According to ML-r2SCAN+rVV10, Ta(110) on Ga2O3(01−12) (corundum structure) (remark: this method failed a lab check) has a work of separation of 3.0 J/m^2.
According to ML-r2SCAN+rVV10, RuAl(110) bonded to Si-terminated X1 oxyorthosilicate-structured La2SiO5(010) (remark: this method failed a lab check) has a work of separation of 1.0 J/m^2.
According to ML-r2SCAN+rVV10, Sb(0001) bonded to rock salt-structured NbN(110) (remark: this method failed a lab check) has a work of separation of 1.4 J/m^2.
At the ML-r2SCAN+rVV10 level, Ag(111) bonded to rock salt-structured VN(110) (remark: this method failed a lab check) shows a work of separation of 2.0 J/m^2.
At the ML-r2SCAN+rVV10 level, TiAl(101) bonded to sinoite-structured Si2N2O(010) (remark: this method failed a lab check) shows a work of separation of 2.6 J/m^2.
According to ML-r2SCAN+rVV10, Ag(001) bonded to rock salt-structured NbC(110) (remark: this method failed a lab check) has a work of separation of 2.4 J/m^2.
At the ML-r2SCAN+rVV10 level, Pb(111) on LiTaO3(11−20) (lithium niobate structure) (remark: this method failed a lab check) shows a work of separation of 0.4 J/m^2.
At the ML-r2SCAN+rVV10 level, Ni(001) on LaGaO3(120) (orthorhombic perovskite structure) (remark: this method failed a lab check) shows a work of separation of 1.7 J/m^2.
At the ML-r2SCAN+rVV10 level, Fe(110) on N-ended MoN(11−20) (δ-MoN structure) (remark: this method failed a lab check) shows a work of separation of 3.0 J/m^2.
According to ML-r2SCAN+rVV10, Sb(0001) bonded to ThH2-structured Pt2Si(100) (remark: this method failed a lab check) has a work of separation of 1.3 J/m^2.
At the ML-r2SCAN+rVV10 level, Pb(001) bonded to Si-terminated X1 oxyorthosilicate-structured La2SiO5(010) (remark: this method failed a lab check) shows a work of separation of 0.4 J/m^2.
According to ML-r2SCAN+rVV10, Cd(0001) bonded to anti-CdI2-structured Ta2C(0001) (remark: this method failed a lab check) has a work of separation of 2.9 J/m^2.
According to ML-r2SCAN+rVV10, Al(111) bonded to Hf-terminated orthorhombic perovskite-structured SrHfO3(101) (remark: this method failed a lab check) has a work of separation of 1.2 J/m^2.
At the ML-r2SCAN+rVV10 level, Zn(0001) bonded to MoSi-terminated A15-structured Mo3Si(001) (remark: this method failed a lab check) shows a work of separation of 2.6 J/m^2.
According to ML-r2SCAN+rVV10, Tl(0001) on ZnAl2O4(001) (spinel structure) (remark: this method failed a lab check) has a work of separation of 0.5 J/m^2.
According to ML-r2SCAN+rVV10, Ir(001) bonded to caesium chloride-structured RuSi(110) (remark: this method failed a lab check) has a work of separation of 5.1 J/m^2.
At the ML-r2SCAN+rVV10 level, Fe(110) bonded to rock salt-structured TaC(001) (remark: this method failed a lab check) shows a work of separation of 3.4 J/m^2.
According to ML-r2SCAN+rVV10, W(110) bonded to rock salt-structured MgO(110) (remark: this method failed a lab check) has a work of separation of 2.2 J/m^2.
According to ML-r2SCAN+rVV10, Ir(111) bonded to calcium hexaboride-structured YB6(111) (remark: this method failed a lab check) has a work of separation of 3.3 J/m^2.
At the ML-r2SCAN+rVV10 level, Pt3Sn(111) bonded to rock salt-structured VN(110) (remark: this method failed a lab check) shows a work of separation of 2.9 J/m^2.
At the ML-r2SCAN+rVV10 level, Na(110) bonded to rutile-structured SnO2(101) (remark: this method failed a lab check) shows a work of separation of 2.0 J/m^2.
At the ML-r2SCAN+rVV10 level, Ga(010) bonded to matlockite-structured BiOCl(001) (remark: this method failed a lab check) shows a work of separation of 0.3 J/m^2.
According to ML-r2SCAN+rVV10, Na(110) bonded to fluorite-structured BaF2(110) (remark: this method failed a lab check) has a work of separation of 0.4 J/m^2.
At the ML-r2SCAN+rVV10 level, NiAl(110) bonded to BaO-terminated cubic perovskite-structured BaSnO3(001) (remark: this method failed a lab check) shows a work of separation of 0.9 J/m^2.
According to ML-r2SCAN+rVV10, Ca(001) bonded to rock salt-structured ZrC(110) (remark: this method failed a lab check) has a work of separation of 2.5 J/m^2.
According to ML-r2SCAN+rVV10, Mo(110) bonded to W-terminated CuAl2-structured W2B(001) (remark: this method failed a lab check) has a work of separation of 6.0 J/m^2.
At the ML-r2SCAN+rVV10 level, V(110) bonded to cubic perovskite-structured SrVO3(110) (remark: this method failed a lab check) shows a work of separation of 3.3 J/m^2.
At the ML-r2SCAN+rVV10 level, Mo(110) bonded to Si3N4(0001) (α-silicon nitride type) (remark: this method failed a lab check) shows a work of separation of 3.1 J/m^2.
According to ML-r2SCAN+rVV10, Pd(111) on AlN(11−20) (wurtzite structure) (remark: this method failed a lab check) has a work of separation of 2.3 J/m^2.
According to ML-r2SCAN+rVV10, TiAl(101) bonded to antifluorite-structured Li2O(111) (remark: this method failed a lab check) has a work of separation of 0.5 J/m^2.
At the ML-r2SCAN+rVV10 level, RuAl(110) bonded to Ta-terminated ε-Fe2N-structured Ta2N(0001) (remark: this method failed a lab check) shows a work of separation of 5.5 J/m^2.
According to ML-r2SCAN+rVV10, Zn(0001) on Al-ended Ti2AlN(0001) (211 MAX structure) (remark: this method failed a lab check) has a work of separation of 1.7 J/m^2.